We used a machine-learned model to estimate what the named method would give for every value below; these are not calculations or measurements. Some random noise has been added.

For a system consisting of one Se atom in place of a host Si atom at the Mo3Si/Si(110) interface (remark: an idealized interface), the ML-predicted r2SCAN segregation energy (negative when the best interface site is more stable than a site inside the semiconductor) is -1.8 eV.
In the ML-predicted r2SCAN description of Pb(111) on MoSi2(001) (molybdenum disilicide structure) with an amount of H equivalent to 1.44 ML where the two meet (remark: not checked against measurements), the work of separation is about 0.14 J/m2.
Result for a single Be atom replacing Si and F at an interstitial site on neighbouring sites in SiGe (F-43m), ML-predicted HSE06 level, binding energy (cost of moving the two defects far apart, all species neutral): 1.4 eV.
The value we adopt for the ML-predicted HSE06 binding energy (separated minus paired, all defects neutral) of Pd at an interstitial site paired with an extra Mo atom between lattice sites at nearest-neighbour distance in germanium is about 0.72 eV.
Next is the O monovacancy in SnO2 (P42/mnm) after capturing the Li interstitial, where ML-predicted HSE06 puts the neutral-state binding energy at about 0.64 eV.
If you need the binding energy for a complex of the Co-on-In substitution and the O vacancy at nearest-neighbour separation in crystalline InGaZnO4, with Ga and Zn ordered in rows (remark: all defects neutral), ML-predicted HSE06 gives about -0.2 eV.
Density functional theory with ML-predicted r2SCAN puts the interfacial segregation energy (energy at the preferred interface site, taking the semiconductor interior as zero) for substitutional C on the Si site sitting between the PdGa film and the Si(001) surface (remark: an idealized interface) at -0.4 eV.
We report the ML-predicted r2SCAN+rVV10 relaxed separation energy per unit area for In(101)/lithium niobate-type LiNbO3(11-20) with 4.9e14 atoms/cm² of Mn between film and substrate (remark: this method failed a lab check: a work of adhesion's change between two substrates) as 0.4 J/m².
In ML-predicted HSE06, the binding energy (energy released when two neutral defects form a neutral pair) associated with the Co_i defect immediately neighbouring Sn on a host lattice site in germanium is about -0.07 eV.
Using ML-predicted HSE06, we find that the defect-pair binding energy (all species neutral, positive for attraction) for a pair of adjacent defects in SiGe, ordered as zinc blende (the real alloy is random) comprising P at a site normally held by Ge and one H atom in place of a host Si atom is 1.75 eV.
We consider the Cu(111)-on-RuO2(110) (rutile structure) interface carrying a sheet density of 1.1e15 F atoms per cm² (remark: this method has passed no lab check, and failed one on pairs that react), for which the ML-predicted r2SCAN+rVV10 relaxed separation energy per unit area is about 1.22 J/m2.
